These calculated values have been blurred a little, so none is exact

{"compound": "alpha-alumina", "system": "(H(i)–N(O)) defect complex", "method": "approximate HSE06", "remark": "N_O–H_i(+4) may not be converged; the host may rearrange around N_O–H_i(+4)", "(2+/4+) level relative to the valence band maximum [eV]": 0.59}
{"compound": "4H-silicon carbide", "space_group": "P63mc", "system": "(V(Si)–P(Si)) defect complex", "method": "approximate HSE06", "remark": "P_Si–v_Si can rearrange into a lower defect", "(3−/2−) level relative to the valence band maximum [eV]": 2.51}
{"compound": "h-boron nitride", "system": "(V(N)–Si(B)) defect complex", "method": "approximate HSE06", "(+/2+) level relative to the valence band maximum [eV]": 1.22}
{"compound": "baddeleyite-type hafnium oxide", "system": "(Li(i)–Lu(Hf)) defect complex", "method": "approximate HSE06", "(0/+) level relative to the valence band maximum [eV]": 0.29}
{"compound": "hexagonal gallium nitride", "system": "(Mn(Ga)–Ca(Ga)) defect complex", "method": "approximate HSE06", "(2−/−) level relative to the valence band maximum [eV]": 2.6}
{"compound": "diamond cubic Si", "space_group": "Fd-3m", "system": "Bi on Si's site next to Pt on Si's site", "method": "approximate HSE06", "remark": "Bi_Si–Pt_Si(-1) has rearranged away from the named sites", "(−/0) level relative to the valence band maximum [eV]": 0.31}